Rough figures, taken from calculations and perturbed at random.

In approximate r2SCAN+rVV10 with HSE06 band edges, the Ev(InSe) - Ev(Cu2WS4) associated with 1L-copper tungsten sulfide/1L-indium monoselenide (remark: this method failed a lab check: barrier for holes) is -0.28 eV.
With exchange and correlation described by approximate HSE06 hybrid DFT, the (+2/0) charge transition level above the VBM for the O(N)–H(i) center in beta-Si3N4 (remark: the host may rearrange around O_N–H_i(0)) is about 1.9 eV.
The entry for As on Si's site next to B on C's site in 4H-SiC (P63mc) records the approximate HSE06 hybrid DFT pair binding energy (positive means attraction) for neutral pair from neutral constituents as about 3.97 eV.
The value we adopt for the approximate HSE06 hybrid DFT pair binding energy (positive means attraction) for neutral pair from neutral constituents of Al on Hf's site next to interstitial Cu in monoclinic HfO2 (P21/c) is about 5.31 eV.
Evaluating the upper bound to the energy barrier for migration in three dimensions for Zn(i) diffusion in GaN (+2 charge state) with approximate r2SCAN meta-GGA gives about 1.5 eV.
For Ti on Mg's site next to interstitial H in MgO (Fm-3m), approximate PBE0 gives the pair binding energy (positive means attraction) for Ti(Mg)^+1 + H(i)^-1 → (Ti(Mg)-H(i))^0 as about 1.2 eV.
For the change in ΔEv and ΔEc (GaAs − Ge) of the GaAs/Ge(001) heterojunction with Si replacing an interfacial Ge atom (at a coverage of 1.55 × 10¹⁴ atoms cm⁻²), approximate HSE06 hybrid DFT yields 0.0 eV.
In the case of a (10-14) grain boundary in Ru with S in hole 1, the segregation energy normalised per defect from approximate r2SCAN (VASP, on a learned potential's structure, cutoff ev: 450, mesh ang: 32, semicore: True) is -2.65 eV.
For the F(O)–V(O) center in rutile GeO2, the approximate HSE06 hybrid DFT pair binding energy (positive means attraction) for neutral pair from neutral constituents is 0.20 eV.
Entry for the N(O)–F(i) center in InGaZnO4 (P2/m, ordered alloy phase) (remark: N_O–F_i(0) can rearrange into a lower defect; the host may rearrange around N_O–F_i(0); N_O–F_i can rearrange into a lower defect; F_i can rearrange into a lower defect): approximate HSE06 hybrid DFT pair binding energy (positive means attraction) for neutral pair from neutral constituents = 1.1 eV.
The approximate HSE06 hybrid DFT migration energy barrier along the [0 1 0] direction for Ca migration by the interstitial mechanism in InGaZnO4 (P2/m, ordered crystalline, charge +2) is 1.75 eV.
[approximate HSE06 hybrid DFT] The pair binding energy (positive means attraction) for Ti(Hf)^+1 + Y(Hf)^0 → (Ti(Hf)-Y(Hf))^+1 for the Ti(Hf)–Y(Hf) center in HfSiO4 (I41/amd) is 0.55 eV.
The Ec(Hg0.25Mg0.75S0.625Te0.375) - Ec(Cd0.9375Mg0.0625S0.5Se0.5) obtained with approximate HSE06+SOC for Cd0.9375Mg0.0625S0.5Se0.5/Hg0.25Mg0.75S0.625Te0.375 on MgSe0.8125Te0.1875(001) is about 0.4 eV.
For Zn in place of Ge or Si at the interface of Si on Si0.75Ge0.25(001) (1.66×10¹⁴ per cm²) (remark: the alloy is an ordered stand-in), approximate r2SCAN meta-GGA gives the interface segregation energy with respect to a bulk-like site in Si0.75Ge0.25 as 0.02 eV.
For Mn(i) diffusion in rhombohedral LaAlO3 (R-3c, neutral, unpaired electrons: 1), the approximate r2SCAN meta-GGA migration energy barrier along the [1 2 -1] direction is 1.8 eV.
Next is the junction between gallium antimonide and InAlSb (In content 43.75%), pseudomorphic on GaSb(001), where approximate HSE06+SOC puts the Ev(GaSb) - Ev(In0.4375Al0.5625Sb) at 0.09 eV.
Turning to Cu(i) diffusion in β-Ga2O3 (C2/m, +1 charge state), the approximate r2SCAN meta-GGA upper bound to the energy barrier for migration in three dimensions amounts to about 1.84 eV.
For migration of the Mo(Rh)–V(Rh) pair in Rh, the migration barrier for 3D percolation expected from approximate r2SCAN meta-GGA is 2.03 eV.
